Estimates for ideal, clean interfaces

We ran estimated r2SCAN+rVV10 on LiZnP (110) with a WC (10-10) overlayer (remark: this method failed a lab check: work of separation) and found that its separation work is 1.48 J m-2.
When Pbca HfO2(001) on Pnma SrCaSn(100) is calculated with estimated r2SCAN+rVV10, the separation work is 1.25 J m-2.